According to ML-r2SCAN meta-GGA, BaCo6Ge6 (P6/mmm) has an average phonon frequency ⟨ω⟩ of 176 1/cm.

At the ML-r²SCAN+U level, Ac5Mo2N12 (Pmn21) shows an average phonon frequency ⟨ω⟩ of 343 1/cm.

At the ML-r2SCAN meta-GGA level, SrAg2F8 (I422) shows an average phonon frequency ⟨ω⟩ of 259 1/cm.

At the ML-r2SCAN meta-GGA level, Rb3Al6H12Se4Br (P63mc) shows an average phonon frequency ⟨ω⟩ of 604 1/cm.

According to ML-r2SCAN meta-GGA, GaCr4Se8 (F-43m) has an average phonon frequency ⟨ω⟩ of 165 1/cm.

According to ML-r2SCAN meta-GGA, Cs2NaSmTiS5 (R-3m) has an average phonon frequency ⟨ω⟩ of 168 1/cm.

At the ML-r2SCAN meta-GGA level, Na3TbTeH4 (Pmma) shows an average phonon frequency ⟨ω⟩ of 468 1/cm.

At the ML-r²SCAN+rVV10 level, Fr3Er2Br9 (R-3c) shows an average phonon frequency ⟨ω⟩ of 86 1/cm.

According to ML-r2SCAN meta-GGA, KNaGeO3 (C2/c) has an average phonon frequency ⟨ω⟩ of 318 1/cm.

According to ML-r2SCAN meta-GGA, ZrPdCuAl (P63mc) has an average phonon frequency ⟨ω⟩ of 177 1/cm.

According to ML-r2SCAN meta-GGA, NaHF2 (I4/mcm) has an average phonon frequency ⟨ω⟩ of 504 1/cm.

At the ML-r²SCAN+U level, CuSr2Fe2O6 (I4/mmm) shows an average phonon frequency ⟨ω⟩ of 299 1/cm.

At the ML-r2SCAN meta-GGA level, K3OsNb2O9 (P-62c) shows an average phonon frequency ⟨ω⟩ of 322 1/cm.

According to ML-r2SCAN meta-GGA, Sc6Ni16Si7 (Fm-3m) has an average phonon frequency ⟨ω⟩ of 230 1/cm.

According to ML-r2SCAN meta-GGA, Am(IO3)3 (P21/c) has an average phonon frequency ⟨ω⟩ of 332 1/cm.

At the ML-r2SCAN meta-GGA level, ErNbCr7GeC2 (P4/mmm) shows an average phonon frequency ⟨ω⟩ of 259 1/cm.